ML-HSE06 + spin-orbit coupling predicts that the InxAl1−xAs (x = 0.5625)/InxGa1−xAs (x = 0.625) interface grown on GaSb(001) (remark: this method failed a lab check) has a ΔEv (In0.5625Al0.4375As relative to In0.625Ga0.375As) of -0.22 eV. ML-HSE06 + spin-orbit coupling predicts that the ZnTe/In0.1875Al0.0625Ga0.75Sb interface grown on InP(001) (remark: this method failed a lab check) has a ΔEv (ZnTe relative to In0.1875Al0.0625Ga0.75Sb) of -0.85 eV. ML-HSE06 + spin-orbit coupling predicts that the GaAs1−xSbx (x = 0.25)/GaAs1−xPx (x = 0.25) interface grown on GaAs(110) (remark: this method failed a lab check) has a ΔEv (GaAs0.75Sb0.25 relative to GaAs0.75P0.25) of 0.48 eV. ML-HSE06 + spin-orbit coupling gives the In0.0625Al0.625Ga0.3125As0.9375P0.0625/In0.6875Al0.3125As0.625P0.375 interface grown on Ge(110) (remark: this method failed a lab check) a ΔEv (In0.0625Al0.625Ga0.3125As0.9375P0.0625 relative to In0.6875Al0.3125As0.625P0.375) of -0.24 eV.